Estimates, from a fitted model

Columns: ML-estimated atomic volume Ω [Å³ per atom]; ML-estimated Debye temperature [K]; ML-estimated thermal conductivity [W/(m K)]; ML-estimated formation enthalpy per atom [eV/atom]
N3 O6 Rb1 Zn1 [#146]: 13.6 270 1.42 -0.76
Bi2 Ga3 Te1: 30 180 4.16 -0.20
C5 F7 Fe1 S1: 14.7 220 1.99 -1.2
NiBi2H4: 13.8 190 9.8 0.04
AsH10C2B2Cl2O3: 11.4 260 1.64 -0.79
H₃C₆IN₂O: 13.3 210 2.49 0.05
C4 F4 S1: 13.5 200 1.99 -0.8
Hf5 Sb2 Sn1: 22 220 5.3 -0.65
Li2 O12 S4 Sn3: 14.6 290 2.16 -1.6
Co1 F6 Na1 Sr1: 14.1 330 1.92 -3.0
Cu1 Fe4 O8 Sr1: 11.8 450 3.52 -1.8
Au17 B10 Cl22: 22 120 1.25 -0.49
Li1 Ni1 O1: 10.2 460 21.6 -1.4
Li₂Fe₀.₀₂Cd₀.₉₈SiO₄: 11.0 500 4.84 -2.5
C1 Co3 Cr3: 10.4 530 3.84 -0.07
Ba17 Fe3 O7: 39 130 0.85 -1.4
As2 Ca1 O8 V2: 13.6 390 2.23 -2.3
Ba3 Cl2 O6 Se2: 20 240 1.32 -2.3
As₂Br₂C₅F₃H₁₄Sb: 13.1 200 1.47 -0.39
Ga5 Gd3 Se12: 25 230 1.07 -1.3
Ce₀.₆₃Sr₀.₃₇Al₂: 23 340 15.0 -0.47
CsSmMnS3: 28 210 0.98 -1.8
Br2 H8 Hg5 O1: 17.3 110 0.79 -0.19
Cd2 Cl5 H5 O8 Pb2 S2: 15.7 210 0.71 -1.2